Read every value below as a machine-learned estimate of what the stated method would give, not as a calculation or measurement. Some random noise has been added.

This section concerns the Ti_i defect at the interface of Ge(110) with an overlayer of Hf5Si3 (remark: an idealized interface), whose bulk-to-interface segregation energy in ML-r2SCAN is -2.80 eV.
As for B on the Si sublattice at the interface of ErSi (CrB type) on SiGe(001) (remark: an idealized interface), the bulk-to-interface segregation energy with ML-r2SCAN comes out at about -0.9 eV.
The ML-HSE06 value of the binding energy (cost of moving the two defects far apart, all species neutral) for the nearest-neighbour configuration of Mn at an interstitial site and Ba occupying one Si site in Si is 2.7 eV.
Note that the ML-HSE06 defect-pair binding energy for substitutional Mn on the Ca site in the first coordination shell of an interstitial Cr atom in CaF2 (remark: all defects neutral) is 4.5 eV.
According to ML-r2SCAN, the impurity-modified work of separation for Ir(001) deposited over an amount of B equivalent to 2/3 ML on rock salt-type TiN(001) (remark: not checked against measurements) equals 2.0 J/m2.
For the Na interstitial placed at the amorphous Al2Si2O7-on-Ge(001) interface (remark: an idealized interface; a learned potential made the glass), we find the ML-r2SCAN segregation energy (best interface site versus semiconductor bulk, negative values favour pile-up) to be -4.08 eV.
Entry for the RuAl(110)-on-MoC(10-10) (tungsten carbide structure) interface carrying 4.1 atoms/nm² of Mg (remark: this method has passed no lab check, and failed one on pairs that react): ML-r2SCAN+rVV10 relaxed film-substrate work of separation = 2.4 J/m².
As for the nearest-neighbour configuration of a single Ru interstitial and interstitial Mn in germanium, the pair binding energy (neutral charge states, negative if unbound) with ML-HSE06 comes out at 1.05 eV.
Result for the S_i defect at the interface that Si(001) forms with amorphous Ta0.7Ga0.3O2.2 (remark: an idealized interface; a learned potential made the glass), ML-r2SCAN level, interfacial segregation energy: -2.99 eV.
The predicted neutral complex binding energy for a defect pair in SiGe, ordered as zinc blende (the real alloy is random) with the Mn_Si substitutional defect next to a single B interstitial, using ML-HSE06, is about 3.89 eV.
Question: For the nearest-neighbour pair of Sc occupying one C site and substitutional Cl in diamond, what is the pair stabilization energy (energy saved by combining two neutral defects into a neutral complex) in ML-HSE06? Answer: about 7.3 eV.
The entry for Sn substituting for Ti directly beside the Al_i defect in tetragonal SrTiO3 records the ML-HSE06 pair binding energy (energy of the isolated neutral defects minus that of the neutral pair) as 0.2 eV.
The binding energy (cost of moving the two defects far apart, all species neutral) for one Pd atom in an interstitial position and Al on the In sublattice in adjacent positions in the In2O3 (Ia-3) lattice, according to ML-HSE06, is 1.16 eV.
The short answer is that the ML-r2SCAN interfacial segregation energy (energy at the preferred interface site, taking the semiconductor interior as zero) for the Cr interstitial sitting between the amorphous Lu0.8Nb0.2O1.7 film and the Ge(001) surface (remark: an idealized interface; a learned potential made the glass) is about -1.50 eV.
The ML-r2SCAN data give the segregation energy (best interface site versus semiconductor bulk, negative values favour pile-up) for interstitial O at the LaSn3/Si(110) interface (remark: an idealized interface) as -1.6 eV.
Within the ML-r2SCAN approximation, the interface segregation energy for H at an interstitial site where Zn meets Si(111) (remark: an idealized interface) takes the value -1.1 eV.
With ML-HSE06, the neutral binding energy (referenced to the two isolated neutral defects, positive if pairing is favoured) for Fe at a site normally held by Si adjacent to interstitial S in β-Si3N4 is 2.69 eV.
